ML estimates (not calculations).

ML-r²SCAN run on MoAcCa [Imma] finished: lowest-energy plasmon = 10 eV
ML-r²SCAN+rVV10 run on Nb2SiAsSe2 [P213] finished: lowest-energy plasmon = 21 eV
ML-r²SCAN run on tetragonal TaPt5Zn4 [#123] finished: lowest-energy plasmon = 18 eV
ML-r²SCAN run on cubic Sc12Rh6Bi [#204] finished: lowest-energy plasmon = 12 eV
ML-r²SCAN run on orthorhombic Sr2MgVGa2 [#72] finished: lowest-energy plasmon = 12 eV
ML-r²SCAN run on orthorhombic LuFeSi [#62] finished: lowest-energy plasmon = 17 eV
ML-r²SCAN run on monoclinic Mg2Zn3In2 [#12] finished: lowest-energy plasmon = 12 eV
ML-r²SCAN run on cubic Be3Al2Ni6Sn [#225] finished: lowest-energy plasmon = 18 eV
ML-r²SCAN run on Ba2Au3Ga [Fmmm] finished: lowest-energy plasmon = 8 eV
ML-r²SCAN run on cubic ScFeIrCu [#216] finished: lowest-energy plasmon = 13 eV
ML-r²SCAN run on triclinic Ga10Fe3Ag9 [#2] finished: lowest-energy plasmon = 12 eV
ML-r²SCAN run on orthorhombic PdCu2Li8 [#44] finished: lowest-energy plasmon = 8 eV
ML-r²SCAN run on orthorhombic LaNiZnAl5 [#44] finished: lowest-energy plasmon = 14 eV
ML-r²SCAN run on cubic Nd7O8 [#225] finished: lowest-energy plasmon = 2 eV
ML-r²SCAN run on orthorhombic TaVMn2 [#51] finished: lowest-energy plasmon = 16 eV
ML-r²SCAN run on tetragonal MgZn2Ga6 [#123] finished: lowest-energy plasmon = 14 eV